Estimated by a model fitted to DFT

[ML-HSE06] diamond (C), complex of B replacing a C atom and a H interstitial: binding energy (positive if they attract) (B_C(-1) + H_i(0) → B_C–H_i(-1)) = -0.21 eV
[surrogate HSE06] 3C-SiC, nearest-neighbour configuration of P on the C sublattice and S on the C sublattice: pair binding energy at total charge +1 = -0.42 eV
[estimated HSE06] Hf0.5Zr0.5O2 in hafnia's polar orthorhombic form, with Hf and Zr in alternate (001) planes, nearest-neighbour configuration of a single F atom replacing O and a single C atom replacing Hf: binding energy (positive if they attract) (C_Hf(+1) + F_O(+1) → C_Hf–F_O(+2)) = 0.63 eV
[ML-HSE06] hafnon, HfSiO4, Ga on O's site next to a vacancy of Hf: complex binding energy, Ga_O(+5) + v_Hf(0) → Ga_O–v_Hf(+5) = 5.72 eV
[ML-HSE06] β-Ga2O3, barium substituting for gallium paired with substitutional nitrogen on the oxygen sublattice: binding energy of the neutral pair = 0.97 eV
[estimated HSE06] fluorite CeO2, nickel at a cerium site next to interstitial nickel: fixed-charge binding energy for Ni_Ce(-3) + Ni_i(0) → Ni_Ce–Ni_i(-3) = 1.26 eV
[ML-estimated HSE06] hexagonal La2O3, complex of a single Y atom replacing La and S on the O sublattice at nearest-neighbour separation: complex binding energy for total charge 0 = 0.33 eV
[estimated HSE06] HfO2 (Pca2_1), F atom occupying an O lattice site complexed with a vanadium interstitial defect: binding energy (positive if they attract) (between neutral defects) = 1.09 eV
[ML-HSE06] wurtzite AlN, N on Al's site next to Zn on Al's site: stabilization energy of the pair in N_Al(+2) + Zn_Al(0) → N_Al–Zn_Al(+2) = 0.58 eV
[ML-predicted HSE06] wurtzite GaN, 1NN complex of interstitial K with interstitial Ga: binding energy (Fermi level at the conduction band's bottom) = 0.28 eV
[estimated HSE06] bulk 2H-WSe2, substitutional S on the Se site immediately neighbouring the Re-on-W substitution: binding energy for all-neutral constituents = -0.04 eV
[surrogate HSE06] monoclinic ZrO2, Sr on Zr's site next to a vacancy of Zr: binding energy (positive if they attract) (Sr_Zr(-2) + v_Zr(0) → Sr_Zr–v_Zr(-2)) = 1.11 eV